Estimates, from a fitted model

For each compound: ML-estimated modulus of rigidity [GPa]; ML-estimated thermal conductivity λ [W/(m K)]; ML-estimated formation enthalpy [eV per atom]; ML-estimated volume per atom [Å³]; ML-estimated highest phonon frequency [cm⁻¹]
KLaGe6N6O5 53 5.4 -1.2 14.47 960
EuGe<sub>2</sub> 28 8 -0.62 23.3 220
Gd<sub>2</sub>Si<sub>2</sub>S<sub>7</sub> 24 1.3 -1.6 22.3 570
Nb<sub>3.79</sub>Ge<sub>0.21</sub> 41 19 -0.08 17.85 240
Cu<sub>0.1</sub>Mg<sub>0.9</sub>F<sub>2</sub> [P4<sub>2</sub>/mnm, tetragonal] 51 6.3 -3.7 10.86 580
Cu<sub>2</sub>Ga<sub>0.46</sub>Ge<sub>0.54</sub>Te<sub>3</sub> 22 2.3 -0.21 26.1 230
CaSe<sub>0.05</sub>S<sub>0.95</sub>O<sub>4</sub> 29 4.4 -2.4 12.94 1200
AgSb<sub>2</sub> 21 17 0.01 25.3 150
Nb0.15Ti0.798B0.042Cr2.01 80 30 -0.07 13.58 440
Cl3GaI4 4.8 0.9 -0.62 37.3 370
Rb<sub>2.25</sub>Cs<sub>0.75</sub>TlF<sub>6</sub> 12 1.0 -2.6 20.7 460
Au<sub>3</sub>Pd<sub>3</sub>Tl<sub>2</sub>Se<sub>6</sub> 14 0.67 -0.25 22.7 250
SnMn<sub>2</sub>C 56 13 -0.10 13.15 600
Mn<sub>3</sub>Al<sub>2</sub>Ge<sub>3</sub>O<sub>12</sub> 80 3.9 -2.4 10.37 880
Fe<sub>0.01</sub>Ni<sub>0.0025</sub>B<sub>0.0075</sub>W<sub>0.98</sub> 150 66 0.02 15.73 270
AgZnCl<sub>3</sub> 7.2 0.50 -1.1 24.0 300
Pd<sub>3</sub>Bi 32 17 -0.29 16.80 180
CsPrF4 21 1.6 -3.9 18.45 390
Cr<sub>4</sub>ErSi<sub>8</sub> 120 6.7 -0.36 13.45 470
Al<sub>2</sub>BaDy<sub>2</sub>O<sub>7</sub> 100 2.9 -3.7 12.15 760
KPbF3 13 1.1 -2.6 19.56 350
YAsPbSO8 38 1.7 -2.1 13.17 1100
Zr<sub>0.96</sub>Ti<sub>0.04</sub> [P6<sub>3</sub>/mmc, hexagonal] 36 18 -0.07 23.1 180
Ba<sub>7</sub>H<sub>6</sub>Br<sub>6</sub>O<sub>7</sub> 13 1.6 -2.3 21.1 2400